1. Fe5Rh6Ge (Immm, #71): ML-r²SCAN intraband plasma frequency 4.06 eV
2. HfTe3O8 (P-3c1, #165): ML-r²SCAN total (electronic + ionic) dielectric constant 23.2
3. lithium metasilicate-type Li2SiO3(100)–Ga(010) interface: ML-r2SCAN+rVV10 (remark: this method failed a lab check) interfacial work of separation 0.29 J/m²
4. amorphous K98Al2 oxide: ML-r²SCAN (remark: a learned potential made the glass) static dielectric constant 10.7